Machine-learning estimates, not calculations

R-3m RbLuO2(0001) on Pnma Ca3SiO(110)
functional: ML-estimated r2SCAN+rVV10
work of separation: 0.24 J/m²

K (110) bonded to rock salt-structured BaO (110)
functional: ML-estimated r2SCAN+rVV10
remark: this method failed a lab check: a work of adhesion's change between two substrates
work of separation: 0.58 J/m²

trigonal Co2AlSi2 (0001) grown on cubic V3Ge (111)
functional: ML-estimated r2SCAN+rVV10
work of separation: 4.72 J/m²

I41/amd Sn(110) on F-43m BN(110)
functional: ML-estimated r2SCAN+rVV10
remark: this method failed a lab check: work of separation
work of separation: 0.38 J/m²

CsCl-type HoHg (100) grown on cubic YZn (100)
functional: ML-estimated r2SCAN+rVV10
work of separation: 3.05 J/m²

tetragonal Ta2B (101) grown on mullite-type Bi2Al4O9 (010)
functional: ML-estimated r2SCAN+rVV10
remark: this method failed a lab check: work of separation
work of separation: 2.56 J/m²

β-Mo2N (001) grown on tetragonal Ti5Si4 (001)
functional: ML-estimated r2SCAN+rVV10
work of separation: 3.67 J/m²

A15 Nb3Au (111) grown on hexagonal LiPd (0001)
functional: ML-estimated r2SCAN+rVV10
work of separation: 3.74 J/m²

monoclinic CuAl (001) grown on body-centered tetragonal In (101)
functional: ML-estimated r2SCAN+rVV10
work of separation: 2.06 J/m²

rock-salt TbN (100) grown on orthorhombic CoAsS (010)
functional: ML-estimated r2SCAN+rVV10
work of separation: 1.18 J/m²

hexagonal WC (10-11) grown on CrB-type TaB (111)
functional: ML-estimated r2SCAN+rVV10
work of separation: 5.7 J/m²

R-3 CrCl3(0001) on P63mc InN(10-10)
functional: ML-estimated r2SCAN+rVV10
work of separation: 0.37 J/m²

tetragonal CuAl2 (211) grown on rhombohedral RbErS2 (10-14)
functional: ML-estimated r2SCAN+rVV10
remark: this method failed a lab check: work of separation
work of separation: 0.88 J/m²

I41md NbAs(101) on P63mc InN(0001)B
functional: ML-estimated r2SCAN+rVV10
remark: this method failed a lab check: work of separation
work of separation: 2.62 J/m²

trigonal Ni2In3 (10-10) grown on bcc K (100)
functional: ML-estimated r2SCAN+rVV10
work of separation: 1.15 J/m²

L12 VIr3 (100) grown on α-Ti3SiC2 (0001)
functional: ML-estimated r2SCAN+rVV10
work of separation: 6.3 J/m²

cubic HfC (100) grown on spinel ZnAl2S4 (100)
functional: ML-estimated r2SCAN+rVV10
remark: this method failed a lab check: work of separation
work of separation: 0.76 J/m²

Im-3m Li(100) on P63/mcm Y5Si3(10-10)
functional: ML-estimated r2SCAN+rVV10
work of separation: 1.51 J/m²

hexagonal WN (10-12) grown on cubic HfC (100)
functional: ML-estimated r2SCAN+rVV10
work of separation: 3.33 J/m²

Fm-3m TaC(100) on Fm-3m La(111)
functional: ML-estimated r2SCAN+rVV10
work of separation: 2.54 J/m²

Ca (111) bonded to shcherbinaite-structured V2O5 (001)
functional: ML-estimated r2SCAN+rVV10
remark: this method failed a lab check: a work of adhesion's change between two substrates
work of separation: 3.49 J/m²

trigonal Sb2Te (0001) grown on trigonal Ge2Sb2Te5 (0001)
functional: ML-estimated r2SCAN+rVV10
remark: this method failed a lab check: work of separation
work of separation: 0.36 J/m²

Fm-3m Ar(100) on I-42d CuInSe2(103)
functional: ML-estimated r2SCAN+rVV10
work of separation: 0.13 J/m²

rock-salt MgO (100) grown on orthorhombic KO (010)
functional: ML-estimated r2SCAN+rVV10
work of separation: 0.37 J/m²

monoclinic Sr2Ru3O10 (10-1) grown on L12 VRh3 (100)
functional: ML-estimated r2SCAN+rVV10
work of separation: 4.2 J/m²

Fd-3m PrMg2(110) on Fd-3m La2Hf2O7(110)
functional: ML-estimated r2SCAN+rVV10
remark: this method failed a lab check: work of separation
work of separation: 1.06 J/m²

tetragonal PbTiO3 (100) grown on tetragonal BaCu2O2 (001)
functional: ML-estimated r2SCAN+rVV10
work of separation: 2.54 J/m²

I4/mmm Na2HgO2(110) on P3121 BeF2(10-11)
functional: ML-estimated r2SCAN+rVV10
work of separation: 1.41 J/m²

P63/mmc Pt2Si3(0001) on P6/mmm YB2(10-11)
functional: ML-estimated r2SCAN+rVV10
work of separation: 3.11 J/m²

trigonal SrSb2O6 (10-12) grown on Ruddlesden-Popper Ca3Ti2O7 (100)
functional: ML-estimated r2SCAN+rVV10
work of separation: 1.31 J/m²

tetragonal Zr9S2 (001) grown on tetragonal MnGa (001)
functional: ML-estimated r2SCAN+rVV10
work of separation: 3.4 J/m²

rhombohedral Ca2AsI (10-14) grown on cubic BaS (100)
functional: ML-estimated r2SCAN+rVV10
work of separation: 0.91 J/m²